These notes report only estimates from a machine-learned model of what the named methods would give, not calculations or measurements. Some random noise has been added.

The value we adopt for the ML-estimated HSE06 pair stabilization energy (energy saved by combining two neutral defects into a neutral complex) of the 1NN complex of one O atom in place of a host Si atom with an extra Ag atom between lattice sites in SiGe (F-43m) is 1.8 eV.
We report the ML-estimated HSE06 cluster binding energy (isolated neutral vacancy and dopants minus the neutral cluster) for a monovacancy with two Ga and one N substituted in its first shell in Ge as about 3.0 eV.
If ML-estimated HSE06 is used for Zr at an interstitial site bound to the P3V complex in silicon, the resulting sequential binding energy (energy with which the preformed neutral cluster holds one further neutral interstitial) is 2.8 eV.
Here the pairwise binding energy for the product of the Sc_i defect falling into the Ge vacancy in SiGe, ordered as zinc blende (the real alloy is random) (remark: all defects neutral) is given by ML-estimated HSE06 as about 2.34 eV.
The defect-defect binding energy for the 1NN complex of an extra B atom between lattice sites with Re substituting for Si in SiGe (F-43m) (remark: all defects neutral), according to ML-estimated HSE06, is 2.6 eV.
The ML-estimated HSE06 prediction for the binding energy of the added interstitial of the complex formed when the Ta_i defect joins a complex of one vacancy and two Ge on adjoining lattice sites in silicon (remark: all defects neutral) is about 2.95 eV.
In the case of the first-neighbour pair formed by the Al-on-Si substitution and a single Mo interstitial in silicon, the defect-pair binding energy (all species neutral, positive for attraction) from ML-estimated HSE06 is about 1.8 eV.
At the ML-estimated HSE06 level, the incremental interstitial binding energy for the defect in germanium made by adding W at an interstitial site to the N3V cluster (remark: all defects neutral) is about 4.13 eV.
Q: What is the ML-estimated HSE06 defect-pair binding energy (all species neutral, positive for attraction) for Na substituting for Ge immediately neighbouring a single Pd interstitial in SiGe, ordered as zinc blende (the real alloy is random)? A: about 3.02 eV.
What does ML-estimated HSE06 give for the pair stabilization energy (energy saved by combining two neutral defects into a neutral complex) of a defect pair in SiGe with an interstitial Sc atom next to an interstitial Hf atom? about 1.77 eV.
In this work, the total cluster binding energy for the vacancy-dopant cluster GaBe2V in Ge (remark: all defects neutral) at the ML-estimated HSE06 level is about 2.18 eV.
According to ML-estimated HSE06, the complex binding energy (sum of the two neutral formation energies minus that of the neutral pair) for the Ag_Ge substitutional defect as a nearest neighbour of an extra Ni atom between lattice sites in Ge equals 1.2 eV.
In ML-estimated HSE06, the pair binding energy associated with interstitial Cu and substitutional Re on neighbouring sites in germanium (remark: all defects neutral) is about 1.5 eV.
With the ML-estimated HSE06 functional, the pair binding energy for a single N interstitial and a single Li atom replacing Si on neighbouring sites in silicon (remark: all defects neutral) works out to 2.26 eV.
For the neutral-pair binding energy for a defect pair in silicon with Ti on the Si sublattice next to an extra Cr atom between lattice sites, the ML-estimated HSE06 value is 1.3 eV.
With exchange and correlation described by ML-estimated HSE06, the sequential binding energy (energy with which the preformed neutral cluster holds one further neutral interstitial) for one Pt atom in an interstitial position added to a vacancy whose nearest neighbours include one Ge in silicon is 5.20 eV.
Within ML-estimated HSE06, the association energy (energy released on pairing, with all species neutral) for Y on the Si sublattice and a single vanadium interstitial on neighbouring sites in SiGe, ordered as zinc blende (the real alloy is random) comes to 2.1 eV.
The sequential binding energy (energy with which the preformed neutral cluster holds one further neutral interstitial) that ML-estimated HSE06 assigns to an extra Sc atom between lattice sites added to a complex of one vacancy and three As on adjoining lattice sites in silicon is about 3.0 eV.
